Output of a DFT surrogate for real and hypothetical materials (not calculations).

Crystal  Theory  Remark  Electron barrier from the first layer into the second [eV]
K0.5Na0.5Ta0.5Nb0.5O3/SrZr0.25Sn0.75O3 heterojunction (substrate: Sr0.5Pb0.5Hf0.75Ge0.25O3(001))  an ML model of a dielectric-dependent hybrid + spin-orbit coupling  this method failed a lab check  1.5
β-Ga2O3/β-Al1.25In0.5Ga0.25O3 heterojunction (substrate: β-In0.25Ga1.75O3(001))  an ML model of a dielectric-dependent hybrid + spin-orbit coupling  this method failed a lab check  0.5
β-Al0.25In0.5Ga1.25O3/β-(In0.125Ga0.875)2O3 heterojunction (substrate: β-Al0.25Ga1.75O3(−201))  an ML model of a dielectric-dependent hybrid + spin-orbit coupling  this method failed a lab check  0.0
β-Al0.75In0.5Ga0.75O3/β-AlGaO3 heterojunction (substrate: β-Al0.25Ga1.75O3(010))  an ML model of a dielectric-dependent hybrid + spin-orbit coupling  this method failed a lab check  1.2
lanthanum gallate/lanthanum scandate heterojunction (substrate: SrTiO3(001))  an ML model of a dielectric-dependent hybrid + spin-orbit coupling  this method failed a lab check  0.6
Ba0.5Ca0.5Zr0.75Hf0.25O3/YGa0.75Lu0.25O3 heterojunction (substrate: SrTiO3(001))  an ML model of a dielectric-dependent hybrid + spin-orbit coupling  this method failed a lab check  1.0
β-AlGaO3/β-Ga2O3 heterojunction (substrate: β-Al0.75In0.5Ga0.75O3(010))  an ML model of a dielectric-dependent hybrid + spin-orbit coupling  this method failed a lab check  -1.0
Ba0.5Pb0.5Hf0.25Sn0.75O3/Sr0.5Pb0.5ZrO3 heterojunction (substrate: LSAT(001))  an ML model of a dielectric-dependent hybrid + spin-orbit coupling  this method failed a lab check  0.6
calcium zirconate/Ba0.5Pb0.5TiO3 heterojunction (substrate: SrTiO3(001))  an ML model of a dielectric-dependent hybrid + spin-orbit coupling  this method failed a lab check  -2.3
KTa0.5Sb0.5O3/Ba0.5Ca0.5HfO3 heterojunction (substrate: GdScO3(001))  an ML model of a dielectric-dependent hybrid + spin-orbit coupling  this method failed a lab check  1.1
lead titanate/Sr0.5Pb0.5TiO3 heterojunction (substrate: CaZr0.75Ti0.25O3(001))  an ML model of a dielectric-dependent hybrid + spin-orbit coupling  this method failed a lab check  0.2
Sr0.5Pb0.5HfO3/PbZr0.25Sn0.75O3 heterojunction (substrate: LaScO3(001))  an ML model of a dielectric-dependent hybrid + spin-orbit coupling  this method failed a lab check  -1.1
silver tantalate/NaNb0.75Sb0.25O3 heterojunction (substrate: Na0.5Ag0.5NbO3(001))  an ML model of a dielectric-dependent hybrid + spin-orbit coupling  this method failed a lab check  -0.4
SrHfO3/Na0.5Ag0.5TaO3 on AgNbO3(001)  an ML model of a dielectric-dependent hybrid + spin-orbit coupling  this method failed a lab check  -2.0
β-AlIn0.5Ga0.5O3/β-(In0.125Ga0.875)2O3 heterojunction (substrate: β-Ga2O3(−201))  an ML model of a dielectric-dependent hybrid + spin-orbit coupling  this method failed a lab check  -0.3
LaSc0.75In0.25O3/KTa0.75Nb0.25O3 heterojunction (substrate: Ba0.5Sr0.5Zr0.75Ti0.25O3(001))  an ML model of a dielectric-dependent hybrid + spin-orbit coupling  this method failed a lab check  -2.9
lead hafnate/PbSn0.5Ti0.5O3 heterojunction (substrate: LSAT(001))  an ML model of a dielectric-dependent hybrid + spin-orbit coupling  this method failed a lab check  0.0
Ca0.5Pb0.5Zr0.5Sn0.5O3/KNb0.5Sb0.5O3 heterojunction (substrate: SrTiO3(001))  an ML model of a dielectric-dependent hybrid + spin-orbit coupling  this method failed a lab check  -0.9
β-Al1.25In0.5Ga0.25O3/β-(In0.125Ga0.875)2O3 heterojunction (substrate: β-AlGaO3(001))  an ML model of a dielectric-dependent hybrid + spin-orbit coupling  this method failed a lab check  -0.6
lanthanum scandate/Sr0.5Pb0.5Hf0.75Ge0.25O3 heterojunction (substrate: KTaO3(001))  an ML model of a dielectric-dependent hybrid + spin-orbit coupling  this method failed a lab check  -1.4
CaZr0.75Ti0.25O3/Ba0.5Pb0.5Zr0.75Ge0.25O3 heterojunction (substrate: Ba0.5Pb0.5ZrO3(001))  an ML model of a dielectric-dependent hybrid + spin-orbit coupling  this method failed a lab check  0.5
AgNbO3/La0.5Y0.5Sc0.5Lu0.5O3 on PrScO3(001)  an ML model of a dielectric-dependent hybrid + spin-orbit coupling  this method failed a lab check  3.7
β-Al0.5In0.25Ga1.25O3/β-Al1.5In0.25Ga0.25O3 heterojunction (substrate: β-Al0.5Ga1.5O3(010))  an ML model of a dielectric-dependent hybrid + spin-orbit coupling  this method failed a lab check  0.8
LaAl0.5In0.5O3/Ba0.5Pb0.5TiO3 heterojunction (substrate: NaTaO3(001))  an ML model of a dielectric-dependent hybrid + spin-orbit coupling  this method failed a lab check  -2.9
β-Al1.5Ga0.5O3/β-Al1.5In0.5O3 on β-Ga2O3(−201)  an ML model of a dielectric-dependent hybrid + spin-orbit coupling  this method failed a lab check  -0.2
β-(Al0.75In0.25)2O3/β-Al1.25In0.25Ga0.5O3 heterojunction (substrate: β-Al0.5Ga1.5O3(001))  an ML model of a dielectric-dependent hybrid + spin-orbit coupling  this method failed a lab check  -0.1
strontium titanate/potassium metaantimonate heterojunction (substrate: K0.5Ag0.5NbO3(001))  an ML model of a dielectric-dependent hybrid + spin-orbit coupling  this method failed a lab check  -2.6
β-Al1.5In0.25Ga0.25O3/β-Al0.5In0.25Ga1.25O3 on β-Al1.5Ga0.5O3(001)  an ML model of a dielectric-dependent hybrid + spin-orbit coupling  this method failed a lab check  -0.7
lead titanate/barium titanate heterojunction (substrate: K0.5Ag0.5NbO3(001))  an ML model of a dielectric-dependent hybrid + spin-orbit coupling  this method failed a lab check  0.0
lead zirconate/lead metastannate heterojunction (substrate: KTaO3(001))  an ML model of a dielectric-dependent hybrid + spin-orbit coupling  this method failed a lab check  -0.3
β-(Al0.375Ga0.625)2O3/β-(Al0.75Ga0.25)2O3 heterojunction (substrate: β-AlGaO3(−201))  an ML model of a dielectric-dependent hybrid + spin-orbit coupling  this method failed a lab check  0.7
β-(In0.125Ga0.875)2O3/β-Al1.25In0.25Ga0.5O3 heterojunction (substrate: β-Al0.5Ga1.5O3(−201))  an ML model of a dielectric-dependent hybrid + spin-orbit coupling  this method failed a lab check  0.8